Estimates, from a fitted model

Columns: ML-estimated atomic volume Ω [Å³]; ML-estimated bulk modulus [GPa]
Hf2N2S0.92O0.08 = 14.0, 180
C6FeK2N6Sr = 18.0, 31
Mg4Mn7As6 = 18.3, 55
Co0.99Ti0.01CuMnSi = 11.9, 160
B3Ni0.1Ru1.9 = 9.3, 300
C7H5Br2O2Re0.6Mn0.4 = 14.5, 13
SmScO2.98S0.02 = 12.7, 170
BaFe2O8V2 = 13.1, 74
AsLiMgO4 = 10.8, 90
Cs3Nb2AsS11 = 28, 17
LiO8S2Tm = 12.1, 65
Dy2P17 = 19.5, 54
O3Y = 11.8, 130
O11Pr2Ti4 = 12.2, 150
NaGa3Se5 (R32) = 26, 29
Bi2F12O2SSe8Te2 (P21/c) = 21, 19
AgDyMgP2 = 20, 70
Al2B8Br3NaO18Sr4 = 13.2, 71
As4Mn3Nd2O12 = 14.0, 80
Bi6Ce5Rh6 = 23, 90
Na2Be2Zn2Si3O11 = 11.1, 90
O13RbTa6 (C2/m) = 13.1, 140
H2INaO5 = 11.5, 33
Ni6Ge7Rh16 = 13.2, 220